Rough figures, taken from calculations and perturbed at random.

The approximate r²SCAN+rVV10 with HSE06 band edges value of the valence band lineup (BiOCl measured from CH) for monolayer CH stacked on monolayer bismuth oxychloride (remark: this method failed a lab check: barrier for holes) is -3.36 eV.
The valence band lineup (WSSe measured from ZrSSe) that approximate r²SCAN+rVV10 with HSE06 band edges assigns to monolayer ZrSSe stacked on monolayer WSSe (remark: this method failed a lab check: barrier for holes) is 1.1 eV.
For monolayer lanthanum oxyiodide stacked on monolayer yttrium oxyiodide (remark: this method failed a lab check: barrier for holes), the approximate r²SCAN+rVV10 with HSE06 band edges valence band lineup (YOI measured from LaOI) is about -0.04 eV.
For a system consisting of monolayer HfSSe stacked on monolayer WTeS (remark: this method failed a lab check: barrier for holes), the approximate r²SCAN+rVV10 with HSE06 band edges valence band lineup (WTeS measured from HfSSe) is about 0.23 eV.
The approximate r²SCAN+rVV10 with HSE06 band edges number for the valence band lineup (SnSe₂ measured from BiTeBr) of monolayer bismuth tellurobromide stacked on monolayer tin diselenide (remark: this method failed a lab check: barrier for holes) is about 0.08 eV.
The approximate r²SCAN+rVV10 with HSE06 band edges result for the valence band lineup (MgCl₂ measured from LaOCl) of monolayer lanthanum oxychloride stacked on monolayer magnesium chloride (remark: this method failed a lab check: barrier for holes) is -1.04 eV.
The approximate r²SCAN+rVV10 with HSE06 band edges prediction for the valence band lineup (PtS₂ measured from WTeSe) of WTeSe on PtS2 (remark: this method failed a lab check: barrier for holes) is about -0.63 eV.
System: monolayer PtSeTe stacked on monolayer In2Se3-oct (remark: unreliable, as it has next to no gap; this method failed a lab check: barrier for holes); functional: approximate r²SCAN+rVV10 with HSE06 band edges; valence band lineup (In₂Se₃-oct measured from PtSeTe): -1.83 eV.
Evaluating the valence band lineup (GeH measured from MoSe₂) for monolayer molybdenum diselenide stacked on monolayer germanium monohydride (remark: this method failed a lab check: barrier for holes) with approximate r²SCAN+rVV10 with HSE06 band edges gives 0.48 eV.
Using approximate r²SCAN+rVV10 with HSE06 band edges, we find that the valence band lineup (Mo₀.₇₅W₀.₂₅Se₂ measured from ZrSeS) for monolayer ZrSeS stacked on monolayer MoₓW₁₋ₓSe₂ (x = 0.75) (remark: this method failed a lab check: barrier for holes) is 0.75 eV.
Estimated valence band lineup (PtTeS measured from InSe) for monolayer indium monoselenide stacked on monolayer PtTeS (remark: this method failed a lab check: barrier for holes) (approximate r²SCAN+rVV10 with HSE06 band edges): 0.38 eV.
Q: What is the approximate r²SCAN+rVV10 with HSE06 band edges valence band lineup (WSSe measured from MoSSe) for monolayer MoSSe stacked on monolayer WSSe (remark: this method failed a lab check: barrier for holes)? A: 0.6 eV.
Entry for monolayer tungsten diselenide stacked on monolayer bismuth telluroiodide (remark: this method failed a lab check: barrier for holes): approximate r²SCAN+rVV10 with HSE06 band edges valence band lineup (BiTeI measured from WSe₂) = -0.77 eV.
Going by approximate r²SCAN+rVV10 with HSE06 band edges, the valence band lineup (BiTeCl measured from MoSi₂N₄) for monolayer MoSi₂N₄ stacked on monolayer bismuth tellurochloride (remark: this method failed a lab check: barrier for holes) should be about -0.60 eV.
The approximate r²SCAN+rVV10 with HSE06 band edges number for the valence band lineup (MoSe₂ measured from ScOBr) of monolayer scandium oxybromide stacked on monolayer molybdenum diselenide (remark: this method failed a lab check: barrier for holes) is about 2.56 eV.
